AgBr (I41/amd); ML-r²SCAN+rVV10 (remark: without LO-TO splitting); top optical phonon 133 cm-1
orthorhombic Zn3MnN4 (Pmn2_1); ML-r²SCAN (remark: without LO-TO splitting); top optical phonon 774 cm-1
monoclinic Ta3OBr7 (Cm); ML-r²SCAN+rVV10 (remark: without LO-TO splitting); top optical phonon 553 cm-1
hexagonal KZn3F9 (P6/mmm); ML-r²SCAN (remark: without LO-TO splitting); top optical phonon 531 cm-1
tetragonal Na2TiF6 (P4_2/mnm); ML-r²SCAN+U (remark: without LO-TO splitting); top optical phonon 641 cm-1
monoclinic Al2GeS4(SH)2 (C2/c); ML-r²SCAN (remark: without LO-TO splitting); top optical phonon 2275 cm-1
monoclinic RbPHS3 (C2/m); ML-r²SCAN+rVV10 (remark: without LO-TO splitting); top optical phonon 1468 cm-1
HfTh2Zr3O12 (I4/mmm); ML-HSE06 (remark: without LO-TO splitting); top optical phonon 721 cm-1
tetragonal BeZn3Cd2S6 (P-42m); ML-r²SCAN+rVV10 (remark: without LO-TO splitting); top optical phonon 492 cm-1
orthorhombic SrBSiO4(OH) (P2_12_12_1); ML-r²SCAN (remark: without LO-TO splitting); top optical phonon 3110 cm-1
CaMnTe2 (P-4m2); ML-r²SCAN (remark: without LO-TO splitting); top optical phonon 216 cm-1
Y2Ge2O7 (Fd-3m); ML-r²SCAN+U (remark: without LO-TO splitting); top optical phonon 760 cm-1
orthorhombic BaB8C2N6 (Pnnm); ML-r²SCAN (remark: without LO-TO splitting); top optical phonon 1423 cm-1
orthorhombic Ca2SiO4 (Fddd); ML-r²SCAN (remark: without LO-TO splitting); top optical phonon 940 cm-1
monoclinic Cs2RbInO3 (C2/m); ML-r²SCAN+rVV10 (remark: without LO-TO splitting); top optical phonon 572 cm-1
orthorhombic SrCaZnSb2 (Cmc2_1); ML-r²SCAN+rVV10 (remark: without LO-TO splitting); top optical phonon 234 cm-1
cubic DyAg4Ti (F-43m); ML-r²SCAN (remark: without LO-TO splitting); top optical phonon 217 cm-1
MgCd7Te8 (F-43m); ML-r²SCAN+rVV10 (remark: without LO-TO splitting); top optical phonon 240 cm-1
triclinic C15H11IO2S (P-1); ML-r²SCAN+rVV10 (remark: without LO-TO splitting); top optical phonon 3146 cm-1
monoclinic Ba3Zr2S7 (P2_1/m); ML-r²SCAN+rVV10 (remark: without LO-TO splitting); top optical phonon 406 cm-1
orthorhombic BaIn (Cmcm); ML-r²SCAN (remark: without LO-TO splitting); top optical phonon 125 cm-1
trigonal BaLi2S2 (P-3m1); ML-r²SCAN (remark: without LO-TO splitting); top optical phonon 358 cm-1
tetragonal BaMgTiTe4 (I-4); ML-r²SCAN (remark: without LO-TO splitting); top optical phonon 297 cm-1
monoclinic LiCaAs (Cc); ML-r²SCANh (remark: without LO-TO splitting); top optical phonon 387 cm-1
monoclinic Ba12FeGe3S20 (Pm); ML-r²SCAN+rVV10 (remark: without LO-TO splitting); top optical phonon 425 cm-1
cubic SrCaHfSnO6 (F-43m); ML-r²SCAN (remark: without LO-TO splitting); top optical phonon 831 cm-1
ZnCoF5 (C2/c); ML-r²SCAN+U (remark: without LO-TO splitting); top optical phonon 621 cm-1
Ba2CuMg2Bi3 (P63/mmc); ML-r²SCAN (remark: without LO-TO splitting); top optical phonon 260 cm-1
orthorhombic Ba3RaPa4O14 (Imm2); ML-PBE0 (remark: without LO-TO splitting); top optical phonon 714 cm-1
orthorhombic PdSnTe (Pca2_1); ML-r²SCAN (remark: without LO-TO splitting); top optical phonon 183 cm-1
orthorhombic ordered SnSe0.5S0.5 (Pmc2_1); ML-r²SCAN (remark: without LO-TO splitting); top optical phonon 261 cm-1
rhombohedral CdInSbTe (R3m); ML-r²SCAN+rVV10 (remark: without LO-TO splitting); top optical phonon 178 cm-1